Neural-network predictions for known or invented materials (not first-principles results)

## rhombohedral K2TlBiF6 [R3]
ML-DFT-r2SCAN results
static dielectric constant ε0: 11

## trigonal Sr2Cd2O2TeSe [P3m1]
ML-DFT-r2SCAN results
static dielectric constant ε0: 12